The following values are all machine-learning estimates of the named functional's results, rather than calculations or measurements. Some random noise has been added.

Question: For a defect pair of the oxygen vacancy and an interstitial manganese atom in ordered Hf0.5Zr0.5O2 (#7, ordered mixed crystal), what is the binding energy of the complex (energy released on pairing) for neutral defects in ML-estimated HSE06? Answer: 1.0 eV.
System: a substitutional arsenic impurity at the oxygen site complexed with a substitutional vanadium impurity at the silicon site in alpha-quartz SiO2 (P3_221, #154); functional: ML-estimated HSE06; pair binding energy (neutral defects, positive means attraction): 4.53 eV.
Property: binding energy of the complex (positive if bound) for neutral defects; system: the Li$_\text{i}$–C$_\text{i}$ center in rutile O$_2$Ti; ML-estimated HSE06 value: about 0.74 eV.
For a substitutional Bi atom adjacent to a substitutional Y atom in diamond (C), the ML-estimated HSE06 binding energy (positive = bound) for neutral defects is 3.6 eV.
As for Hf on Si's site next to Se on C's site in 4H-SiC (P63mc), the complex binding energy for neutral defects (isolated defects minus complex) with ML-estimated HSE06 comes out at about 0.44 eV.
The value we adopt for the ML-estimated HSE06 Eb (> 0 is attractive) for neutral pair from neutral constituents of Br on O's site next to interstitial F in rutile GeO2 (P42/mnm) is 2.81 eV.
The entry for Fe on Cd's site next to interstitial Hf in zinc-blende CdTe (F-43m) records the ML-estimated HSE06 association energy (energy cost of separating the pair) for neutral pair from neutral constituents as about 2.4 eV.
With ML-estimated HSE06, the binding energy (positive if they attract) (between neutral defects) for interstitial Al next to interstitial Co in monoclinic ZrO2 (P21/c) is -0.3 eV.
ML-estimated HSE06 complex binding energy (neutral defects, positive = bound) for a pair made of an interstitial Al atom and a B-on-Ga substitution in beta-gallia (#12): 2.08 eV.
For a Cd–S defect pair (Cd<sub>Ga</sub>–S<sub>O</sub>) in beta-Ga<sub>2</sub>O<sub>3</sub>, ML-estimated HSE06 gives the binding energy of the complex (neutral defects, positive = bound) as 0.3 eV.
